All values below are estimates from a machine-learned model of what the named method would give, not calculations or measurements. Some random noise has been added.

According to estimated r2SCAN, the bulk-to-interface transfer energy (dopant energy at the best interface site minus that in the semiconductor) for the In-on-Si substitution at the interface between amorphous Zr0.9Y0.1O1.95 and Si(001) (remark: an idealized interface; a learned potential made the glass) equals 0.5 eV.
If you need the interface segregation energy for an interstitial Ta atom at an interface site in the HfMo2/Si(001) stack (remark: an idealized interface), estimated r2SCAN gives about -4.0 eV.
The estimated r2SCAN prediction for the bulk-to-interface segregation energy of the ZrOs/Si(001) interface with the Mn interstitial (remark: an idealized interface) is -1.7 eV.
The estimated r2SCAN number for the segregation energy (minimum dopant energy over interface sites minus its energy within the semiconductor) of an interface between ScNi and Si(001) containing the Mg_Si substitutional defect (remark: an idealized interface) is -3.70 eV.
Based on estimated r2SCAN, the segregation energy (best interface site versus semiconductor bulk, negative values favour pile-up) for substitutional Zn on the Si site at the interface between Sc2Pt and Si(110) (remark: an idealized interface) is estimated at -1.9 eV.
With exchange and correlation described by estimated r2SCAN, the interfacial segregation energy (energy at the preferred interface site, taking the semiconductor interior as zero) for N occupying one Si site placed at the LaGe-on-Si(111) interface (remark: an idealized interface) is -3.16 eV.
The minimum segregation energy (interface minus semiconductor interior, at the most favourable site) obtained with estimated r2SCAN for Fe at an interstitial site sitting between the Ru2Si film and the Ge(111) surface (remark: an idealized interface) is about -2.67 eV.
The estimated r2SCAN result for the bulk-to-interface segregation energy of Te on a host lattice site at the interface of Al on Si(110) (remark: an idealized interface) is -2.7 eV.
Question: For a single O interstitial located at the Si(111)/WGe2 (MoSi2 type) boundary (remark: an idealized interface), what is the segregation energy (final minus initial energy as the dopant leaves the semiconductor interior for the best interface site) in estimated r2SCAN? Answer: -0.34 eV.
We consider the Os/Ge(111) interface with an interstitial Zr atom (remark: an idealized interface), for which the estimated r2SCAN interface segregation energy (referenced to the dopant inside the semiconductor, negative if the best interface site attracts it) is -3.1 eV.
Within estimated r2SCAN, the segregation energy (negative when the best interface site is more stable than a site inside the semiconductor) for an interstitial Nb atom at the plane of contact between amorphous Mg0.8Al0.2O1.1 and Si(001) (remark: an idealized interface; a learned potential made the glass) comes to 1.22 eV.
The predicted dopant segregation energy (best interface site relative to the semiconductor interior, negative if the interface is preferred) for As on the Si sublattice at the boundary between Si(001) and a film of BaSi6 (remark: an idealized interface), using estimated r2SCAN, is -1.3 eV.
System: the Hf_i defect at the junction of amorphous Si0.7Ge0.3O2 and Si(001) (remark: an idealized interface; a learned potential made the glass); functional: estimated r2SCAN; segregation energy (energy change on moving the dopant from inside the semiconductor to its most stable interface site): -3.0 eV.
According to estimated r2SCAN, the segregation energy for N at a site normally held by Si at the boundary between Si(111) and a film of Pt2Ge (Fe2P type) (remark: an idealized interface) equals -1.4 eV.
